These calculated values have been blurred a little, so none is exact.

Estimated conduction band discontinuity ΔE_c (positive if higher in Si3Ge) for tetragonal Si3Ge(210) [diamond structure (310)]/orthorhombic AlO2H(100) (approximate r²SCAN+rVV10 with HSE06 band edges): about -2.63 eV.
In this work, the lowest calculated energy vs. the NN pair (charge +1, separation 4.7 Å) for an In–Te defect pair (In_{Ga}–Te_{As}) in As1 Ga1 at the approximate r2SCAN level is about 0.18 eV.
If approximate HSE06 is used for S interstitial migration in O1 Zn1 (q = 0), the resulting E_mig for 3D diffusion is 1.03 eV.
In the case of Zr on Sc's site next to interstitial H in cubic Sc2O3 (Ia-3), the metastable E_CBM - E(-/0) from approximate HSE06 is about -0.24 eV.
Property: conduction band discontinuity ΔE_c (positive if higher in In0.9375Al0.0625As0.5P0.5); system: an InP/In0.9375Al0.0625As0.5P0.5 heterostructure on a (001) InP substrate; approximate HSE06 + spin-orbit coupling value: -0.12 eV.
For a system consisting of a Zn0.3125Cd0.6875S0.375Se0.625/CdSe0.1875S0.8125 heterostructure on a (001) InP substrate, the approximate HSE06 + spin-orbit coupling valence band discontinuity ΔE_v (positive if higher in Zn0.3125Cd0.6875S0.375Se0.625) is about 0.3 eV.
We report the approximate r2SCAN partition energy in Si0.5Ge0.5 relative to Ge for Cu in an interfacial interstitial site of the Si0.5Ge0.5/Ge(001) heterostructure (sheet concentration of 1.55×10¹⁴ atoms/cm²) (remark: another sort of site lies lower; the alloy is an ordered stand-in) as -0.37 eV.
The table lists the approximate r²SCAN+rVV10 with HSE06 band edges conduction band discontinuity ΔE_c (positive if higher in Ca3AsN) for orthorhombic Ca3AsN(110)/tetragonal PdSe(100) as about 1.54 eV.
Approximate r²SCAN (VASP, relaxed) puts the E_seg relative to the bulk for B-doped a-Ti0.50(Si,Ge)0.50/Si0.5Ge0.5 contact sample 1 (dopant on Si site 1, plane 3, coordination: 2 Ge + 2 Si) at about -0.24 eV.
For a system consisting of a Fe–N defect pair (Fe_{Ga}–N_{O}) in β-Ga2O3 (C2/m) (remark: Fe_Ga–N_O(+2) has rearranged away from the named sites; the host may rearrange around Fe_Ga–N_O(+2)), the approximate HSE06 metastable E_CBM - E(2+/3+) is 3.11 eV.
[approximate r2SCAN] The upper bound to the energy barrier for migration in three dimensions for B migration by the interstitial mechanism in Si3N4 (P63/m, β-phase, charge +1) is 1.55 eV.
Approximate HSE06 | Ti on Mg's site next to a vacancy of O in MgO (Fm-3m) | E_b for neutral defects (isolated defects minus complex) | about 0.95 eV
[approximate r²SCAN+rVV10 with HSE06 band edges] The conduction band discontinuity ΔE_c (positive if higher in Ba3In2O6) for tetragonal Ba3In2O6(001)/cubic Ge(100) is about -0.88 eV.
The approximate r²SCAN+rVV10 functional places the ideal work of separation (unrelaxed) for monolayer MoS2 contacted by NbS2 at about 0.20 J m⁻².
The approximate HSE06 value of the E_b for neutral defects (isolated defects minus complex) for As on Te's site next to Cl on Te's site in zinc-blende CdTe (F-43m) is 1.57 eV.
For reference, the approximate r2SCAN segregation energy relative to bulk silicon for Sb replacing Ge or Si at the interface between Si0.5Ge0.5 and the Si(111) substrate (sheet concentration of 0.65×10¹⁴ atoms/cm²) (remark: the alloy is an ordered stand-in) is about 0.04 eV.
If approximate r²SCAN+rVV10 with HSE06 band edges is used for the 2D heterostructure AlOCl/ZrS3, the resulting conduction band discontinuity ΔE_c (positive if higher in AlOCl) is 2.87 eV.
